Surrogate-model predictions

estimated r2SCAN gives vacancy-assisted diffusion of substitutional P on O sites in θ-Al$_{2}$O$_{3}$ (triply positive) a migration barrier of 2.45 eV. surrogate HSE06 gives In interstitial migration in diamond-cubic Si (triply positive) a migration barrier of 1.32 eV. surrogate HSE06 gives a defect pair of a B-on-Al substitution and a Cl-on-N substitution in 2H-AlN (remark: shallow levels aren't counted) a transition level ε(+2/+1) measured from the VBM of 4.57 eV. ML-HSE06 predicts that a defect pair of a Ga-on-Si substitution and an interstitial Cr atom in quartz (O$_{2}$Si) in P3$_{2}$21 has an E$_{b}$ (p-type limit, E$_{F}$ = E$_{v}$, > 0 is attractive) of 1.5 eV.